# Approximate values from a learned model for materials that may not exist

Task: estimate the ML-r²SCAN with HSE06's shift result for a-Si₀.₅₈Al₀.₄₂O₁.₅₈₃N₀.₁₃₈ (remark: a learned potential made the glass; this method failed a lab check).
Answer: estimated Tauc gap 6.09 eV

Q: What does ML-r²SCAN with HSE06 band edges give for the V_O defect in KSbB₂O₆ (space group Cc, No. 9) (optimal growth conditions for forming the defect) (remark: further charges may be stable)?
A: The formation energy with Fermi level in mid gap is 1.58 eV.

Task: estimate the ML-r²SCAN with HSE06's shift result for amorphous Zn60Mg25Ni15 oxide (remark: a learned potential made the glass; this method failed a lab check).
Answer: estimated Tauc gap 2.65 eV

Q: What does ML-r²SCAN with HSE06 band edges give for a HfRh/Si(100) Schottky contact, with S segregation (remark: this method failed a lab check)?
A: The electron barrier is 0.41 eV.